Rough figures, taken from calculations and perturbed at random

Within approximate HSE06, Hf substituting for Si paired with S on the O site in low quartz (SiO2) is found to have a binding energy of the neutral pair of 0.09 eV. The +3 state of interstitial Mn atoms in HfZrO4 [Pc] (ordered ferroelectric, unpaired electrons: 4) was studied in approximate r2SCAN, where its hopping barrier for long-range diffusion (along [1 0 0]) equals 2.88 eV. An extra H atom between lattice sites immediately neighbouring a vacant Al site in rhombohedral LaAlO3 was studied in approximate HSE06 (remark: the host may rearrange around v_Al–H_i(+2); the host may rearrange around v_Al–H_i(+1)), where its depth of the +2/+1 level below the CBM equals 4.55 eV. Within approximate HSE06, the Si-on-Y substitution with the Ge-on-Y substitution as its nearest neighbour in C-type Y2O3 is found to have a CBM-referenced depth of ε(+3/+2) of 5.39 eV. A complex of In substituting for Ga and a Mn atom occupying a Ga site in wurtzite GaN was studied in approximate HSE06, where its +2/+1 thermodynamic level (from VBM) equals 0.72 eV. An Al_La substitution paired with aluminum at a lanthanum site in hexagonal La2O3 was studied in approximate HSE06, where its E_B (neutral) equals 0.42 eV. P migration by the vacancy mechanism in TiSi2 [Fddd] (C54, on Si's site, paired with a vacancy of Si) was studied in approximate r2SCAN, where its diffusion barrier (along [1 0 0]) equals 1 eV. The 1NN complex of the H_i defect with a single O vacancy in bixbyite Sc2O3 was studied in approximate HSE06 (remark: the atom fills the vacancy), where its binding energy of the complex formed via v_O(+2) + H_i(-1) → v_O–H_i(+1) equals 2.49 eV. A nearest-neighbor pair of a Li atom at an interstitial site and C at an O site in monoclinic HfO2 [P21/c] was studied in approximate HSE06, where its binding energy (positive if they attract) (between neutral defects) equals 3.96 eV. Within approximate HSE06, the Si-on-B substitution as a nearest neighbour of one S atom in place of a host N atom in c-BN is found to have a complex binding energy with E_F at the conduction band's bottom of 0.39 eV. Within approximate HSE06, an extra, interstitial H atom beside As in place of one Si atom in zinc-blende SiGe [F-43m] (an ordered alloy) (remark: As_Si–H_i can rearrange into a lower defect) is found to have a fixed-charge binding energy (q = +2) of -0.58 eV. Within approximate HSE06, interstitial Cl diffusion in Al2O3 [R-3c] (corundum, charge -1) (remark: In r2SCAN a form with the displaced host atom further from the guest, or the host further rearranged, lies up to 0.2 eV below the lowest compact form; The r2SCAN search in 270 sites also met a path whose top is at only about 0.8 eV) is found to have a migration energy (in all three dimensions) of 1.29 eV.